Properties predicted by machine learning for materials that may not exist (not first-principles results):

With ML-r2SCAN, we obtain for Rh2Zn4Zr2HoSm (No. 38) an interband ε2 (1 eV) of 39.
Calculations on the sodium scandium selenide NaScSe2 (No. 166) with ML-r²SCAN+rVV10 and r²SCAN yield a strongest infrared line of 200 cm-1.
Calculations on Hf5Si3 on silicon(110), with Be segregated at the interface with ML-r²SCAN with HSE06 band edges (remark: this method failed a lab check) yield a hole barrier of 0.7 eV.
With ML-r²SCAN+rVV10, we obtain for a cobalt(0001)/Mo-terminated A15-structured trimolybdenum silicide (001) stack (remark: this method failed a lab check) a contact angle of 54 degrees.
Calculations on CdSb2F12 (P-1) with ML-r2SCAN yield an electronic polarisability of 14 Å³ per formula unit.
Calculations on ordered NdAl0.5In0.5S3 (No. 2) with ML-r2SCAN yield a highest longitudinal phonon frequency at gamma of 443 cm-1.
With ML-r2SCAN, we obtain for V10Ge3B3 (No. 42) a volume of 12 Å³/atom.
With ML-r2SCAN, we obtain for Sr3Pd2Bi3 (Cmcm) a plasmonic quality −ε1/ε2 at 633 nm of 0.0.